Estimated by a model fitted to DFT

{"formula": "film of TiSe(101̄0) on PtTe(0001)", "xc": "ML-predicted r2SCAN+rVV10", "W_sep [J/m2]": 0.5}
{"formula": "Fm-3m Cu(100) on I-42m Ag2ZnSnS4(103)", "xc": "ML-predicted r2SCAN+rVV10", "remark": "this method failed a lab check: work of separation", "W_sep [J/m2]": 1.8}
{"formula": "film of HoS(100) on cubic LaAlO₃(110)", "xc": "ML-predicted r2SCAN+rVV10", "remark": "this method failed a lab check: work of separation", "W_sep [J/m2]": 1.3}
{"formula": "film of AcH₂(110) on SrTl(100)", "xc": "ML-predicted r2SCAN+rVV10", "W_sep [J/m2]": 1.3}
{"formula": "film of LaRh₂(100) on Hf₅Te₄(110)", "xc": "ML-predicted r2SCAN+rVV10", "W_sep [J/m2]": 2.3}
{"formula": "film of LaRh₂(110) on TmAu(110)", "xc": "ML-predicted r2SCAN+rVV10", "W_sep [J/m2]": 3}
{"formula": "film of FeCo(110) on SrHg(100)", "xc": "ML-predicted r2SCAN+rVV10", "W_sep [J/m2]": 2.3}
{"formula": "film of Fe₂B(101) on Pb(100)", "xc": "ML-predicted r2SCAN+rVV10", "W_sep [J/m2]": 1.8}
{"formula": "P-6m2 MoC(10-10) on C2/c MgGeO3(110)", "xc": "ML-predicted r2SCAN+rVV10", "remark": "this method failed a lab check: work of separation", "W_sep [J/m2]": 0.8}
{"formula": "Sc(0001) on Zr-ended ZrB2(0001) (aluminium diboride structure)", "xc": "ML-predicted r2SCAN+rVV10", "remark": "this method has passed no lab check, and failed one on pairs that react", "W_sep [J/m2]": 3.4}
{"formula": "film of Y₄C₅(100) on GaAs(110)", "xc": "ML-predicted r2SCAN+rVV10", "remark": "this method failed a lab check: work of separation", "W_sep [J/m2]": 1.1}
{"formula": "film of Cu₂ZnSiTe₄(001) on SrBi₂O₄(100)", "xc": "ML-predicted r2SCAN+rVV10", "W_sep [J/m2]": 0.4}
{"formula": "film of Mo₃Te₄(011̄2) on Mo(100)", "xc": "ML-predicted r2SCAN+rVV10", "W_sep [J/m2]": 2.3}
{"formula": "I4/m Ti4O5(001) on Pnma BaCl2(100)", "xc": "ML-predicted r2SCAN+rVV10", "remark": "this method failed a lab check: work of separation", "W_sep [J/m2]": 0.6}
{"formula": "film of HfSiS(001) on W₂C(111)", "xc": "ML-predicted r2SCAN+rVV10", "W_sep [J/m2]": 2}
{"formula": "film of YZn(100) on BaH₂(001)", "xc": "ML-predicted r2SCAN+rVV10", "remark": "this method failed a lab check: work of separation", "W_sep [J/m2]": 1.2}
{"formula": "film of Mo₃Ge(100) on Nb(100)", "xc": "ML-predicted r2SCAN+rVV10", "W_sep [J/m2]": 4.6}
{"formula": "film of SrHfO₃(101) on ThOS(001)", "xc": "ML-predicted r2SCAN+rVV10", "W_sep [J/m2]": 1}
{"formula": "film of LuMg(100) on WC(101̄0)", "xc": "ML-predicted r2SCAN+rVV10", "W_sep [J/m2]": 4.2}
{"formula": "film of hexagonal NbN(101̄1) on MoO₃(100)", "xc": "ML-predicted r2SCAN+rVV10", "remark": "this method failed a lab check: work of separation", "W_sep [J/m2]": 3.4}
{"formula": "film of Mo₂N(001) on Pt₂Si(100)", "xc": "ML-predicted r2SCAN+rVV10", "W_sep [J/m2]": 2.9}
{"formula": "film of Ti₂O₃(011̄2) on K(110)", "xc": "ML-predicted r2SCAN+rVV10", "W_sep [J/m2]": 0.5}
{"formula": "Fm-3m Ir(111) on P42/mnm RuIn3(101)", "xc": "ML-predicted r2SCAN+rVV10", "remark": "this method failed a lab check: work of separation", "W_sep [J/m2]": 3.2}
{"formula": "film of β-Co(110) on CuSbS₂(001)", "xc": "ML-predicted r2SCAN+rVV10", "remark": "this method failed a lab check: work of separation", "W_sep [J/m2]": 2.3}